Machine-learning estimates, not calculations

C2 Ni5Ge3(110) on Pnma Co2Si(100)
functional: ML-estimated r²SCAN+rVV10
work of separation: 4.39 J/m²

cubic SrTiO3 (110) on cubic LiBr (110)
functional: ML-estimated r²SCAN+rVV10
work of separation: 1.11 J/m²